ML-r2SCAN predicts that Ag15Be2Ir15S32 (#10) has a ΔH_f of -0.41 eV atom⁻¹. ML-r2SCAN gives NiCdAs (#129) a G-modulus of 30.7 GPa.